Estimates from a network trained on simulations for materials that may not exist (not first-principles results).

[ML-r2SCAN meta-GGA] Ni9NbY2 (space group R3m): plasma frequency = 2.27 eV
[ML-r2SCAN meta-GGA] Au2La2Ca3 (space group C2/m): plasma frequency = 2.27 eV
[ML-r2SCAN meta-GGA] Ni12Lu2As7 (space group P-6): plasma frequency = 2.04 eV
[ML-r2SCAN meta-GGA] Mo10Sc5Zr3Ca6 (space group P3121): plasma frequency = 1.93 eV
[ML-r2SCAN meta-GGA] Ba3Sr2Sn6B3Ru4 (space group Cmc21): plasma frequency = 2.08 eV
[ML-r2SCAN meta-GGA] HfScCa2P4 (space group P2/m): plasma frequency = 3.10 eV
[ML-r2SCAN meta-GGA] Bi2MnLa3Hf3 (space group P3m1): plasma frequency = 1.93 eV
[ML-r2SCAN meta-GGA] ZrNi4Au (space group F-43m): plasma frequency = 3.26 eV
[ML-r2SCAN meta-GGA] Zr4Ga (space group Imma): plasma frequency = 2.70 eV
[ML-r2SCAN meta-GGA] Zn26As6Pt13 (space group P2/m): plasma frequency = 3.32 eV
[ML-r2SCAN meta-GGA] Al2InCo6 (space group P-62m): plasma frequency = 4.47 eV
[ML-r2SCAN meta-GGA] Ta7Al2Cu14ReAs8 (space group P4/mbm): plasma frequency = 2.42 eV
[ML-r2SCAN meta-GGA] ClMgZn10 (space group Pmmm): plasma frequency = 6.15 eV
[ML-r2SCAN meta-GGA] TlLa3Si3 (space group Imm2): plasma frequency = 2.34 eV
[ML-r2SCAN meta-GGA] SnV8Nb3 (space group P3m1): plasma frequency = 2.44 eV
[ML-r2SCAN meta-GGA] Ba2Ni7Sb4Pt (space group P42/mnm): plasma frequency = 3.34 eV
[ML-r2SCAN meta-GGA] Au3Ag2Ga2UCa (space group P6322): plasma frequency = 3.03 eV
[ML-r2SCAN+rVV10] Bi4La5S (space group I4/m): plasma frequency = 2.51 eV
[ML-r2SCAN meta-GGA] ordered Ba0.1Sr0.4Ca0.5 (space group P4/mmm): plasma frequency = 2.49 eV
[ML-r2SCAN meta-GGA] Ni4RhW (space group Cmmm): plasma frequency = 3.79 eV
[ML-r2SCAN meta-GGA] lithium monosilicide (LiSi) (space group Fd-3m): plasma frequency = 3.41 eV
[ML-r2SCAN meta-GGA] Ti5Si2Te (space group I4/mmm): plasma frequency = 2.83 eV
[ML-r2SCAN meta-GGA] Rh4Co3Zn2Al9Sc13 (space group I-4m2): plasma frequency = 1.73 eV
[ML-r2SCAN meta-GGA] SnAu3Y2 (space group Pmm2): plasma frequency = 4.47 eV
[ML-r2SCAN meta-GGA] Bi14Ni2Al36HfY7 (space group I4/mmm): plasma frequency = 3.17 eV
[ML-r2SCAN meta-GGA] Ru3ZrGe2 (space group P63/mmc): plasma frequency = 4.07 eV
[ML-r2SCAN meta-GGA] Cd3In3AgSb4Pt4 (space group P-42m): plasma frequency = 4.35 eV
[ML-r2SCAN meta-GGA] SnZn4Ca (space group F-43m): plasma frequency = 6.39 eV
[ML-r2SCAN meta-GGA] AlVAgMg2 (space group P21/m): plasma frequency = 2.98 eV
[ML-r2SCAN meta-GGA] Zn3RhLa2 (space group Pmm2): plasma frequency = 3.79 eV
[ML-r2SCAN meta-GGA] YPt2Al (space group P63/mmc): plasma frequency = 4.86 eV
[ML-r2SCAN meta-GGA] NbTe7Pd3S6 (space group Cmmm): plasma frequency = 2.27 eV